# Neural-network predictions for known or invented materials (not first-principles results)

1. rock salt-structured BaO(001) covered by Li(110): ML-r²SCAN+rVV10 (remark: this method failed a lab check) separation work 0.70 J/m^2